These calculated values have been blurred a little, so none is exact.

In approximate HSE06, the energy barrier for migration within the (0 0 1) plane associated with diffusion of the B_C-V_C complex in SiC (P63mc, No. 186, 4H, charge state -1) is 4.2 eV.
If you need the GB segregation energy at the energetically preferred site for the Pd host with Ge solute at T = 650 K, approximate r2SCAN gives -1.0 eV.
Result for a Hf2Ge(211) [I4/mcm] contact on AlNbO4(001) [C2/m] (remark: this method failed a lab check: a barrier's change between two metals on one substrate), approximate r²SCAN+rVV10 with HSE06 band edges level, Schottky barrier height for holes: 5.13 eV.
The approximate HSE06 prediction for the E_bind for neutral pair from neutral constituents (isolated defects minus complex) of O-site N adjacent to In-site Ti in c-In2O3 is 1.43 eV.
The short answer is that the approximate PBE0 E_bind for H_i (q = -1) + H_i (q = -1) -> (H_i–H_i) (q = -2) (isolated defects minus complex) for interstitial H adjacent to interstitial H in ordered Hf0.5Zr0.5O2 (Pc, No. 7, chemically ordered alloy) is 0.39 eV.
The approximate HSE06 + SOC energy change on segregation from the bulk for Se for Ge in plane 2 (site 3, with 1 Ti and 4 Ge as neighbours) at a contact of amorphous Ti0.50Ge0.50 on Ge, sample 1 is -2.21 eV.
When the Ru host with Os solute at T = 400 K is treated with approximate r2SCAN, the ΔG_seg at grain boundaries is -0.02 eV.
We consider the junction between HgxCd1−xS (x = 0.125) and ZnxCd1−xS (x = 0.75), coherently strained to (001)-oriented GaAs, for which the approximate HSE06 + SOC conduction band offset Ec(Zn0.75Cd0.25S) − Ec(Hg0.125Cd0.875S) is about 0.93 eV.
Approximate HSE06 (Ansatz, unrelaxed) | sample 4 of the a-Ti0.50(Si,Ge)0.50/Si0.5Ge0.5 contact stack with Ga in place of Ge in the film (site 3, coordination shell of 4 Ti, 2 Ge and 1 Si) | electron SBH shift | about 0.04 eV
Q: What is the approximate HSE06 E_bind for Fermi energy at the conduction band edge (isolated defects minus complex) for Be on Ga's site next to Si on As's site in zinc-blende GaAs (F-43m)? A: about -0.69 eV.
Question: For the junction between HgxZn1−xS (x = 0.5625) and Cd0.5Mg0.5S0.9375Te0.0625, coherently strained to (110)-oriented Hg0.5625Zn0.4375S, what is the conduction band offset Ec(Cd0.5Mg0.5S0.9375Te0.0625) − Ec(Hg0.5625Zn0.4375S) in approximate HSE06 + SOC? Answer: about 0.84 eV.
For a system consisting of aluminum sitting on gallium or indium sites where the In0.25Ga0.75As layer meets the underlying GaAs(001) (at a coverage of 1.56 × 10¹⁴ atoms cm⁻²), the approximate HSE06 energy with respect to the main interfacial site when replacing gallium in the first atomic layer of GaAs is 0.05 eV.
Applied to the junction between AlxGa1−xN (x = 0.4375) and GaN, coherently strained to (10−10)-oriented GaN (remark: this method failed a lab check: barrier for holes), approximate HSE06 + SOC gives the valence band offset Ev(Al0.4375Ga0.5625N) − Ev(GaN) as -0.1 eV.
If you need the Schottky barrier height for electrons for RhTe2 on 3C-SiC(001) (remark: this method failed its lab check), approximate r²SCAN with HSE06 band edges gives 0.37 eV.
